{"formula": "B6C6EuZr5", "sg": "Cmmm", "xc": "ML-r2SCAN, quasi-harmonic to first order", "r2SCAN-calculated average linear thermal expansivity at T = 300 K [ppm/°C]": 5}